Estimates from a network trained on simulations (not first-principles results)

Formula & Method & Ideal work of separation (unrelaxed) [J/m2] \\
\hline
ML PbI$_2$/Co(10-10) interface & ML-r2SCAN+rVV10 & 0.58 \\
ML h-BN/Pd(111) interface & ML-r2SCAN+rVV10 & 0.54 \\
ML GaS/Ta(100) interface & ML-r2SCAN+rVV10 & 6.08 \\
ML PdSe$_2$/VSe$_2$ interface & ML-r2SCAN+rVV10 & 0.29 \\
ML ZrS$_2$/Cu(110) interface & ML-r2SCAN+rVV10 & 1.32 \\
monolayer antimonene on CoSi2(110) & ML-r2SCAN+rVV10 & 1.36 \\
monolayer MoSSe (S side down) on VTe2 & ML-r2SCAN+rVV10 & 0.30 \\
monolayer WSSe (S side down) on Ta(100) & ML-r2SCAN+rVV10 & 2.42 \\
ML BiOI/MoSi$_2$(110) interface & ML-r2SCAN+rVV10 & 0.59 \\
ML WSi$_2$N$_4$/Sn(100) interface & ML-r2SCAN+rVV10 & 0.33 \\
ML GaS/NiSi$_2$(110) interface & ML-r2SCAN+rVV10 & 0.31 \\
ML Sb$_2$Te$_3$/ZrSiTe interface & ML-r2SCAN+rVV10 & 0.28 \\
monolayer PtSe2 on Rh(111) & ML-r2SCAN+rVV10 & 1.84 \\
ML ZrSe$_2$/VN(100) interface & ML-r2SCAN+rVV10 & 0.73 \\
ML WSe$_2$/ZrSiS interface & ML-r2SCAN+rVV10 & 0.31 \\
monolayer α-In2Se3 (octahedral In down) on As(01-12) & ML-r2SCAN+rVV10 & 0.35 \\
ML antimonene/Cr(110) interface & ML-r2SCAN+rVV10 & 1.81 \\
ML WSSe (S side down)/IrTe$_2$ interface & ML-r2SCAN+rVV10 & 0.31 \\
monolayer MoTe2 on Ag(111) & ML-r2SCAN+rVV10 & 0.78 \\
ML h-BN/Ca$_2$N interface & ML-r2SCAN+rVV10 & 0.42 \\
ML WSi$_2$N$_4$/Ga(010) interface & ML-r2SCAN+rVV10 & 0.26 \\
ML BiOCl/TaC(100) interface & ML-r2SCAN+rVV10 & 0.48 \\
ML GaS/NbC(100) interface & ML-r2SCAN+rVV10 & 0.63 \\
ML BiOCl/TaSe$_2$ interface & ML-r2SCAN+rVV10 & 0.22 \\
ML arsenene/W(111) interface & ML-r2SCAN+rVV10 & 4.85 \\
ML ZrNCl/Cd(10-10) interface & ML-r2SCAN+rVV10 & 0.29 \\
ML MoSe$_2$/In(101) interface & ML-r2SCAN+rVV10 & 0.44 \\
ML SnSe$_2$/NiSi$_2$(110) interface & ML-r2SCAN+rVV10 & 0.51 \\
ML GaSe/Rh(110) interface & ML-r2SCAN+rVV10 & 1.29 \\
monolayer PtS2 on Cd(0001) & ML-r2SCAN+rVV10 & 0.58 \\
ML α-In$_2$Se$_3$ (tetrahedral In down)/Mo(110) interface & ML-r2SCAN+rVV10 & 5.17 \\
ML HfSe$_2$/VTe$_2$ interface & ML-r2SCAN+rVV10 & 0.27 \\